Rough figures, taken from calculations and perturbed at random

| Crystal | Symmetry | Case | Theory | Remark | Result |
|---|---|---|---|---|---|
| monoclinic InGaZnO$_{4}$ (indium gallium zinc oxide) | P2/m, monoclinic | $\mathrm{Zn_{Ga}}$–$\mathrm{V_{Ga}}$ complex, ordered alloy | approximate HSE06 | Zn_Ga–v_Ga(+1) can rearrange into a lower defect; the host may rearrange around Zn_Ga–v_Ga(+1); the host may rearrange around Zn_Ga–v_Ga(0) | transition level above valence band (+1/0) 0.08 eV |
| monoclinic HfO2 | P21/c | N on O's site next to interstitial H | approximate HSE06 | - | transition level above valence band (+2/0) 1.84 eV |
| rutile GeO2 | P42/mnm | As on Ge's site next to Sb on Ge's site | approximate HSE06 | - | binding energy (positive if they attract) (As_Ge(+1) + Sb_Ge(+1) → As_Ge–Sb_Ge(+2)) -0.03 eV |
| diamond cubic Si | Fd-3m | Sn on Si's site next to interstitial Cu | approximate HSE06 | - | binding energy (positive if they attract) (between neutral defects) 0.1 eV |
| 4H-SiC | P6$_{3}$mc, hexagonal | $\mathrm{P_{Si}}$–$\mathrm{O_{i}}$ complex | approximate HSE06 | - | binding energy (positive if they attract) (P_Si(+1) + O_i(0) → P_Si–O_i(+1)) 0.47 eV |
| cubic Y$_{2}$O$_{3}$ (yttrium oxide) | Ia-3, cubic | interstitial In ($\mathrm{In_{i}}$) diffusion, bixbyite, q=+1 | approximate r2SCAN | - | migration barrier (in all three dimensions) 1.18 eV |
| hexagonal La$_{2}$O$_{3}$ | P-3m1, trigonal | $\mathrm{N_{O}}$–$\mathrm{Y_{La}}$ complex | approximate HSE06 | the host may rearrange around N_O–Y_La(+3); the host may rearrange around N_O(+3); N_O(+3) may not be converged | binding energy (positive if they attract) (N_O(+3) + Y_La(0) → N_O–Y_La(+3)) 0.48 eV |
| GaN | P63mc | Si migration by the vacancy mechanism, wurtzite, on Ga's site, paired with a vacancy of Ga, charge -2 | approximate HSE06 | - | migration barrier (within the (0 0 1) plane) 3.93 eV |
| monoclinic ZrO$_{2}$ | P2$_{1}$/c, monoclinic | $\mathrm{Y_{Zr}}$–$\mathrm{Y_{Zr}}$ complex | approximate HSE06 | the host may rearrange around Y_Zr–Y_Zr(+2); the host may rearrange around Y_Zr(+1) | binding energy (positive if they attract) (Y_Zr(+1) + Y_Zr(+1) → Y_Zr–Y_Zr(+2)) 1.16 eV |
| tetragonal TiO$_{2}$ (titanium oxide) | I4$_{1}$/amd, tetragonal | interstitial In ($\mathrm{In_{i}}$) diffusion, anatase, q=+3 | approximate r2SCAN | - | migration barrier (in all three dimensions) 1.13 eV |
| LiTaO3 | R3c | S migration by the vacancy mechanism, rhombohedral, on O's site, paired with a vacancy of O, charge +2 | approximate HSE06 | The lowest form's or the saddle's largest moves, in the smaller cell and then in HSE06, add up to over 0.8 Å, so HSE06's value is less sure | migration barrier (within the (0 0 1) plane) 1.73 eV |
| alpha-Al2O3 | R-3c | La on Al's site next to a vacancy of Al | approximate HSE06 | La_Al–v_Al(-3) may not be converged; La_Al–v_Al can rearrange into a lower defect | transition level above valence band (-1/-3) 2.38 eV |
| Ge | - | $\mathrm{Ga_{Ge}}$–$\mathrm{S_{Ge}}$ complex | approximate HSE06 | - | transition level above valence band (0/-1) 0.83 eV |
| bixbyite In$_{2}$O$_{3}$ | Ia-3, cubic | $\mathrm{Zr_{In}}$–$\mathrm{V_{In}}$ complex | approximate HSE06 | the host may rearrange around Zr_In–v_In(+1) | transition level above valence band (+1/-2) 1.59 eV |
| InP (indium phosphide) | - | $\mathrm{Si_{In}}$–$\mathrm{H_{i}}$ complex | approximate HSE06 | - | binding energy (positive if they attract) (Si_In(+1) + H_i(+1) → Si_In–H_i(+2)) -0.46 eV |
| hexagonal TaN (tantalum nitride) | P-6m2, hexagonal | Mo–vacancy pair moving on the Ta sublattice, WC-type | approximate r2SCAN | - | migration barrier (within the (0 0 1) plane) 3.82 eV |